Estimates from a network trained on simulations for real and hypothetical materials (not simulated directly)

| Compound | Symmetry | Case | Theory | Remark | Result |
|---|---|---|---|---|---|
| CeO2 | Fm-3m | Fe on Ce's site, in the growth that favours it most | ML-r²SCAN with HSE06 band edges | further charges may be stable | defect formation energy with EF halfway between the VBM and CBM 3.04 eV |
| non-crystalline Si₀.₆₈As₀.₂₁Te₀.₁₁ | - | - | ML-r²SCAN with HSE06's shift | a learned potential made the glass; this method failed a lab check | predicted Tauc bandgap Eg 1.11 eV |
| non-crystalline silicon-carbon-hydrogen (17 at.% Si, 75 at.% C and 8 at.% H, 1.971 g/cm3) | - | - | ML-r²SCAN+rVV10 | a learned potential made the glass | E-modulus 149 GPa |
| cubic PbTe(100) on top of tetragonal NiF₂(100) | - | - | ML-r²SCAN+rVV10 | this method failed a lab check | ideal work of separation (W_sep) 0.41 J m⁻² |
| rubidium hexabromoplatinate | Fm3̄m | - | ML-r²SCAN+rVV10 | - | enthalpy of formation -1.20 eV per atom |
| Cu₂₀Be₆Si | Fm3̄m | V_Be⁰ defect, Be-rich | ML-r²SCAN | - | defect formation enthalpy ΔHf 0.90 eV |
| amorphous Si22Ba26S52 | - | - | ML-r²SCAN with HSE06's shift | a learned potential made the glass; this method failed a lab check | predicted Tauc bandgap Eg 3.32 eV |
| a-Ni₀.₆₂B₀.₂₆Nb₀.₁₂ | - | - | ML-r²SCAN | a learned potential made the glass | mass density 8.26 g/cc |
| FeAsP | Pmn2₁ | (011) facet | ML-r²SCAN | - | ionization energy 5.02 eV |
| KGdCuO3 | P21/m | (100) surface | ML-r²SCAN+U+rVV10 | - | ionization energy 2.95 eV |
| dizirconium silicide | Fddd | (010) facet | ML-r²SCAN | - | work function Φ 3.50 eV |
| chalcopyrite CuBS₂(103) contacted by cubic Pd₃Sn(110) | - | - | ML-r²SCAN+rVV10 with HSE06 band edges | this method failed a lab check | electron injection barrier 1.60 eV |